ML-r2SCAN shifted to the HSE06 gap predicts that BaCa2F7 (space group Cm) has a n(0) of 1.65.

ML-r2SCAN gives Ca2La2Co7Ge6 (space group #5) a maximum local spin magnetic moment μ_spin within a sphere of 1.43 μ_B.